ML-HSE06 gives Ca<sub>5</sub>Zr<sub>3</sub>F<sub>22</sub> (P2<sub>1</sub>2<sub>1</sub>2) an electronic part of the relative permittivity (ε<sub>el</sub>) of 2.3.
ML-r²SCAN gives Sr9Bi4O3 (P1) an electronic part of the relative permittivity (ε<sub>el</sub>) of 8.0.
ML-r²SCAN gives Cd4ZnO5 (I-4) an electronic part of the relative permittivity at the r²SCAN level of 6.5.
ML-r2SCANh gives NaAlS2 (I-42d) an electronic part of the relative permittivity (ε<sub>el</sub>) of 3.7.